Estimates, from a fitted model

# ML-estimated highest phonon frequency [cm⁻¹]
Cd0.73Sr0.27F2: 369
EuAu2: 127
Cs10BrN3: 334
CuMoS4: 500
YbSi3Pt: 399
CaIr0.53Rh0.47O3: 673
K2Fe3O8: 735
Dy4Zn5Ge6 (space group Cmc21): 238
CuIO2: 696
RbNa2V3H6O12: 2316
Mg2KIO6: 746